Estimated by a model fitted to DFT

Formula; Space group; Case; Method; Result
zircon-type HfSiO4; -; Mo_Si-Co_i associate; ML-predicted hybrid DFT (HSE06); Eb for Mo_Si^{0} + Co_i^{1+} ⇌ (Mo_Si-Co_i)^{1+} (> 0 is attractive) 0.63 eV
GaAs; -; Cu_Ga-La_Ga associate; ML-estimated hybrid DFT (HSE06); Eb for neutral defects (> 0 is attractive) 0.25 eV
baddeleyite-type HfO2; -; Be_Hf-C_O associate; ML-estimated hybrid DFT (HSE06); Eb for Be_Hf^{2-} + C_O^{2+} ⇌ (Be_Hf-C_O)^{0} (> 0 is attractive) 3.34 eV
4H-SiC; P6_3mc, #186; In_C-Vac_C associate; estimated hybrid DFT (HSE06); Eb for Fermi energy at the valence band edge (> 0 is attractive) 1.08 eV
ZnO; -; Nb_Zn-Sn_Zn associate; ML-predicted hybrid DFT (HSE06); Eb for Nb_Zn^{1+} + Sn_Zn^{1+} + e⁻ ⇌ (Nb_Zn-Sn_Zn)^{1+} (> 0 is attractive) 0.28 eV
diamond cubic Si; Fd-3m; Pd on Si's site next to interstitial C; estimated hybrid DFT (HSE06); Eb for neutral defects (> 0 is attractive) 1.6 eV
AlN; -; Mn_Al-Li_i associate; ML-hybrid DFT (HSE06); Eb for Mn_Al^{1-} + Li_i^{1+} + e⁻ ⇌ (Mn_Al-Li_i)^{1-} (> 0 is attractive) 0.97 eV
zinc-blende InP; F-43m; Hf on In's site next to S on P's site; surrogate hybrid DFT (HSE06); Eb for Hf_In^{1+} + S_P^{1+} + 2 e⁻ ⇌ (Hf_In-S_P)^{0} (> 0 is attractive) -0.35 eV